Surrogate-model predictions

When the vanadium nitride (110)–rhenium(0001) interface is calculated with estimated r²SCAN+rVV10 (remark: this method has passed no lab check, and failed one on pairs that react), the work of separation is 3.94 J/m².
When diplatinum silicide (112) on a Nb<sub>2</sub>Se(100) substrate is calculated with estimated r²SCAN+rVV10, the work of separation is 2.19 J/m².